Estimates for ideal, clean interfaces

At the ML-estimated r²SCAN+rVV10 level, a Mg(10-10)/Er(0001) stack shows a work of separation of 1.94 J/m².

According to ML-estimated r²SCAN+rVV10, a Rh(110)/NbTe4(110) stack has a work of separation of 2.64 J/m².

At the ML-estimated r²SCAN+rVV10 level, a Ti2InN(0001)/Nb(100) stack shows a work of separation of 4 J/m².

At the ML-estimated r²SCAN+rVV10 level, a PtSe2(0001)/PdF4(110) stack (remark: this method failed a lab check: work of separation) shows a work of separation of 0.66 J/m².